Estimated by a model fitted to DFT

ML-estimated r²SCAN+rVV10 predicts that the Ca(110) [Fm-3m]/BaSiN2(010) [Cmce] interface (remark: this method failed a lab check: work of separation) has a work of separation of 0.55 J/m².
ML-estimated r²SCAN+rVV10 gives a film of Au(111) on BaWO4(101) (remark: this method failed a lab check: a work of adhesion's change between two substrates) a work of separation of 0.45 J/m².
ML-estimated r²SCAN+rVV10 predicts that the ZrPtGe(001) [Pnma]/Zr3Al3C5(0001) [P6_3/mmc] interface has a work of separation of 3.04 J/m².
ML-estimated r²SCAN+rVV10 gives the Ag2BaSnS4(010) [I222]/MnTe(0001) [P6_3/mmc] interface a work of separation of 1.06 J/m².
ML-estimated r²SCAN+rVV10 gives the SrAu2O4(100) [I4_1/a]/GdVO4(110) [I4_1/amd] interface a work of separation of 1.97 J/m².
ML-estimated r²SCAN+rVV10 predicts that the La(0001) [P6_3/mmc]/CsICl2(10-11) [R-3m] interface (remark: this method failed a lab check: work of separation) has a work of separation of 2.64 J/m².
ML-estimated r²SCAN+rVV10 gives the NbSe2(0001) [P6_3/mmc]/ScPt(111) [Pm-3m] interface a work of separation of 2.08 J/m².
ML-estimated r²SCAN+rVV10 gives a film of Sr(001) on VN(110) (remark: this method has passed no lab check, and failed one on pairs that react) a work of separation of 2.21 J/m².
ML-estimated r²SCAN+rVV10 gives a film of Au(111) on NaTaO3(001) (remark: this method failed a lab check: a work of adhesion's change between two substrates) a work of separation of 0.56 J/m².
ML-estimated r²SCAN+rVV10 gives the Ta(110) [Im-3m]/RbHoSe2(0001) [R-3m] interface (remark: this method failed a lab check: work of separation) a work of separation of 0.28 J/m².
ML-estimated r²SCAN+rVV10 predicts that I41/amd Sn(101) on I4/mmm Pt2Si(100) has a work of separation of 2.05 J/m².
ML-estimated r²SCAN+rVV10 gives the Sr(10-11) [P6_3/mmc]/PdSi(111) [Pnma] interface a work of separation of 2.04 J/m².